{"formula": "Rb₃BaB₂Ir₈O₆", "sg": "Pm3̄m", "case": "neutral barium vacancy (V_Ba), μ_Ba at the Ba-rich limit", "xc": "ML-r2SCAN meta-GGA", "E_form [eV]": 5.31}
{"formula": "C₁₂H₆O₃", "sg": "C2/c", "case": "neutral oxygen vacancy (V_O), μ_O at the O-rich limit", "xc": "ML-r2SCAN meta-GGA", "E_form [eV]": 3.51}
{"formula": "Al₅Si₃", "sg": "P6₃/mcm", "case": "neutral aluminum vacancy (V_Al), μ_Al at the Al-rich limit", "xc": "ML-r2SCAN meta-GGA", "E_form [eV]": 0.06}
{"formula": "Sc₃GaN", "sg": "I4̄m2", "case": "neutral scandium vacancy (V_Sc), μ_Sc at the Sc-rich limit", "xc": "ML-r2SCAN meta-GGA", "E_form [eV]": 2.03}
{"formula": "YPd₃O₄", "sg": "Pm3̄n", "case": "neutral oxygen vacancy (V_O), μ_O at the O-rich limit", "xc": "ML-r2SCAN meta-GGA", "E_form [eV]": 2.86}
{"formula": "CsRb2MoO5", "sg": "I4/mcm", "case": "neutral O vacancy, O-rich", "xc": "ML-r2SCAN+U", "E_form [eV]": 0.01}
{"formula": "Y₄O₃N₂", "sg": "Cmcm", "case": "neutral nitrogen vacancy (V_N), μ_N at the N-rich limit", "xc": "ML-r2SCAN meta-GGA", "E_form [eV]": 3.69}
{"formula": "BiSb₃₁O₄₈", "sg": "P1", "case": "neutral oxygen vacancy (V_O), μ_O at the O-rich limit", "xc": "ML-r2SCAN meta-GGA", "E_form [eV]": 2.08}
{"formula": "RaRe₂O₆", "sg": "Cmmm", "case": "neutral oxygen vacancy (V_O), μ_O at the O-rich limit", "xc": "ML-r2SCAN meta-GGA", "E_form [eV]": 4.21}
{"formula": "Ag₁₄Sn₁₄Bi₁₃PtAu₂", "sg": "P4/mmm", "case": "neutral bismuth vacancy (V_Bi), μ_Bi at the Bi-rich limit", "xc": "ML-r2SCAN meta-GGA", "E_form [eV]": 0.41}
{"formula": "SrBeS₂", "sg": "I4̄2d", "case": "neutral strontium vacancy (V_Sr), μ_Sr at the Sr-rich limit", "xc": "ML-r2SCAN meta-GGA", "E_form [eV]": 6.36}
{"formula": "Mg₂₄Ni₇CoO₃₂", "sg": "Pm3̄m", "case": "neutral oxygen vacancy (V_O), μ_O at the O-rich limit", "xc": "ML-r2SCAN+U", "E_form [eV]": 6.03}
{"formula": "Na4NpSe5", "sg": "I4/m", "case": "neutral Se vacancy, Se-rich", "xc": "ML-r2SCAN+D4", "E_form [eV]": 1.14}
{"formula": "Tl₂SeS₄", "sg": "C2/m", "case": "neutral sulfur vacancy (V_S), μ_S at the S-rich limit", "xc": "ML-r2SCAN+rVV10", "E_form [eV]": 0.23}
{"formula": "Ba₃GeO", "sg": "Pnma", "case": "neutral germanium vacancy (V_Ge), μ_Ge at the Ge-rich limit", "xc": "ML-r2SCAN+rVV10", "E_form [eV]": 2.96}
{"formula": "LiInSe2", "sg": "C2/c", "case": "neutral Se vacancy, Se-rich", "xc": "ML-r2SCAN+rVV10", "E_form [eV]": 2.23}
{"formula": "Zr5NiAu2C4", "sg": "Fmmm", "case": "neutral Zr vacancy, Zr-rich", "xc": "ML-r2SCAN meta-GGA", "E_form [eV]": 4.82}
{"formula": "NaSbTeS", "sg": "P2₁/m", "case": "neutral tellurium vacancy (V_Te), μ_Te at the Te-rich limit", "xc": "ML-r2SCAN+rVV10", "E_form [eV]": 1.41}
{"formula": "La₅Ni₂Sb", "sg": "I4/mcm", "case": "neutral antimony vacancy (V_Sb), μ_Sb at the Sb-rich limit", "xc": "ML-r2SCAN meta-GGA", "E_form [eV]": 3.86}
{"formula": "RaCu₂O₃", "sg": "I4₁/amd", "case": "neutral oxygen vacancy (V_O), μ_O at the O-rich limit", "xc": "ML-r2SCAN+U", "E_form [eV]": 2.58}
{"formula": "Zr₂Si₂N", "sg": "P6₃/mmc", "case": "neutral silicon vacancy (V_Si), μ_Si at the Si-rich limit", "xc": "ML-r2SCAN meta-GGA", "E_form [eV]": 0.48}
{"formula": "TiGa₂", "sg": "Cmmm", "case": "neutral titanium vacancy (V_Ti), μ_Ti at the Ti-rich limit", "xc": "ML-r2SCAN meta-GGA", "E_form [eV]": 1.92}
{"formula": "La₂YbInO₆", "sg": "R3̄", "case": "neutral oxygen vacancy (V_O), μ_O at the O-rich limit", "xc": "ML-HSE06 hybrid DFT", "E_form [eV]": 4.40}
{"formula": "MgSiSb2", "sg": "I-42d", "case": "neutral Sb vacancy, Sb-rich", "xc": "ML-r2SCAN meta-GGA", "E_form [eV]": 2.34}